Crystal; Symmetry; Functional; Result
cubic Ga3AlN4; P-43m; ML-r2SCAN; electronic permittivity 5.1
orthorhombic CaSi2O5; Pbam; ML-HSE06; electronic permittivity 3.1
tetragonal AgHoSe2; P-42_1m; ML-HSE06; electronic permittivity 7.4
SrTiF6; Fm-3m; ML-HSE06; electronic permittivity 1.9
ZrSnPbO6; P21; ML-r2SCANh; electronic permittivity 4.7
monoclinic NiMgF5; C2/c; ML-r2SCAN+U+rVV10 and HSE06; electronic permittivity 2.5
monoclinic WSr3O6; P2_1/c; ML-r2SCAN; electronic permittivity 3.9
cubic ZrSr6O8; Fm-3m; ML-r2SCAN; electronic permittivity by r2SCAN 3.4
monoclinic Ca2AlCO3F5; P2_1/c; ML-HSE06; electronic permittivity 2.2
tetragonal TiPb2TeO6; P4mm; ML-r2SCAN; electronic permittivity by r2SCAN 5.6
monoclinic BaCoPO4·H2O; Pc; ML-HSE06; electronic permittivity 2.9
Sn2SiS4; P21; ML-r2SCAN and r2SCAN+rVV10; electronic permittivity 7.3
monoclinic Sn2Pt2SeS; P2_1; ML-HSE06; electronic permittivity 18
orthorhombic Rb9Cs3B4O12; Pbam; ML-r2SCAN; electronic permittivity 2.6
orthorhombic NaKTe; Pnma; ML-HSE06, on the structure from r2SCAN; electronic permittivity in HSE06 4.0
Ta2Pt2GaBi; I-42d; ML-HSE06; electronic permittivity 18
monoclinic SeO3; P2_1/m; ML-HSE06; electronic permittivity 3.0
trigonal Nb2SrRa3O9; P-3m1; ML-r2SCAN; electronic permittivity by r2SCAN 4.4
Ba2NbN3; Pmmm; ML-r2SCAN; electronic permittivity 5.9
monoclinic TiAlFeO5; Cm; ML-HSE06; electronic permittivity 4.5
monoclinic NbO5P; C2/c; ML-r2SCAN; electronic permittivity 4.0
MgHgS2; C2/c; ML-HSE06; electronic permittivity 5.3
orthorhombic Ca4N2S; Cmcm; ML-r2SCAN; electronic permittivity 5.6
triclinic Sn3Ti16TeO40; P1; ML-r2SCAN; electronic permittivity 5.9
rhombohedral MnBi2GeS6; R3; ML-r2SCAN; electronic permittivity 11
monoclinic Rb6ICl5; C2/m; ML-HSEsol; electronic permittivity 2.3
orthorhombic AlCd2LiSe4; Pmn2_1; ML-r2SCAN; electronic permittivity by r2SCAN 5.3
La4N2Te2S; C2/m; ML-r2SCAN; electronic permittivity by r2SCAN 7.7
triclinic Si4Te4SeS3; P-1; ML-r2SCAN; electronic permittivity 5.1
orthorhombic Sn2Ti2Bi4BaO15; Cmc2_1; ML-r2SCAN; electronic permittivity 5.3
orthorhombic Zr3Ca4O10; Pbca; ML-r2SCAN; electronic permittivity by r2SCAN 4.1
BeV2O6; I41/acd; ML-HSE06, on the structure from r2SCAN; electronic permittivity 3.2